Machine-learning estimates, not calculations

| formula | functional | remark | work per unit area to separate the interface into two free surfaces [J m-2] |
|---|---|---|---|
| hexagonal Zr(0001)/orthorhombic BiInO₃(100) interface | estimated r2SCAN+rVV10 | this method failed a lab check: work of separation | 4.4 |
| tetragonal Nb₃B₂(100)/α-Ti₂Se(110) interface | estimated r2SCAN+rVV10 | - | 4.32 |
| orthorhombic Zr₃AlN(021)/cubic PdCu₃(110) interface | estimated r2SCAN+rVV10 | - | 4.05 |
| rhombohedral LaCuO₃(101̄4)/CsCl-type PrHg(110) interface | estimated r2SCAN+rVV10 | - | 4.51 |
| cubic FeCo(110)/cubic La₂O₃(110) interface | estimated r2SCAN+rVV10 | this method failed a lab check: work of separation | 1.13 |
| monoclinic BiO₂(111̄)/orthorhombic Cs₂P₃(001) interface | estimated r2SCAN+rVV10 | - | 0.92 |
| tetragonal PdHg(101)/hexagonal BaAg₅(0001) interface | estimated r2SCAN+rVV10 | - | 2.14 |
| α-Ga(111)/orthorhombic IrSi(101) interface | estimated r2SCAN+rVV10 | - | 2.41 |